Estimates, from a fitted model

# ML-estimated bandgap [electronvolts]; ML-estimated thermal conductivity [W/(m K)]; ML-estimated Debye temperature Θ_D [K]; ML-estimated formation enthalpy [eV/atom]
Mg0.3Mn0.7SiN2 is 3.72 8 731 -1.14
RbNa3HfSe4 (space group P-43m) is 2.92 0.9 147 -1.38
BaMg2As2 is 1.55 4.9 318 -1.09
Li6Ge4Se3O20 is 4.92 3.6 496 -1.71
Zn3Ga8Sn3As6P8 is 1.65 5.3 352 -0.40
Gd0.6Y2.4Sc2Al3O12 is 6.02 3.8 619 -3.78
Cd0.96Zn0.04Te is 1.52 3.4 162 -0.51
As1.2GeP0.8 is 1.08 6.4 276 -0.11